All values below are estimates from a machine-learned model of what the named method would give, not calculations or measurements. Some random noise has been added.

For the Nb_i–W_Ge complex in α-Ge, ML-predicted HSE06 hybrid DFT gives the binding energy of the complex (neutral defects, positive means attraction) as 2.0 eV.
The solute segregation energy (energy with the dopant at its preferred interface site less that with it in the semiconductor) that ML-predicted r2SCAN meta-GGA assigns to the amorphous Al₂Si₂O₇/Ge(001) interface with phosphorus on the Ge sublattice (remark: an idealized interface; a learned potential made the glass) is -1.2 eV.
For a layer of Cu(001) on a substrate of MoB(112) with 0.31 ML of fluorine sandwiched between them (remark: not checked against measurements), we find the ML-predicted r2SCAN meta-GGA work of separation (relaxed, with the impurity staying on whichever surface gives the lower energy) to be 1.21 J/m^2.
If ML-predicted r2SCAN+rVV10 is used for Re(0001) on baddeleyite-structured ZrO₂(1̄11) with chromium at a coverage of 3/4 ML where the two meet (remark: this method failed a lab check: a work of adhesion's change between two substrates), the resulting relaxed work of separation (cost per unit area of detaching the film, with the impurity on the more favourable face) is 2.32 J/m^2.
As for one gold atom in an interstitial position at the interface between NbH₂ and Si(110) (remark: an idealized interface), the interfacial dopant segregation energy with ML-predicted r2SCAN meta-GGA comes out at -2.2 eV.
For a film of Ru(0001) on IrSi(011) with 5.8 atoms/nm² of sulfur at the interface (remark: not checked against measurements), ML-predicted r2SCAN meta-GGA gives the relaxed separation energy per unit area as about 0.95 J/m^2.
